Estimates, from a fitted model

OK so Ni12Ti17(B4O29)2 (P-4) has an ML-estimated lattice constant c of 0.97 nm.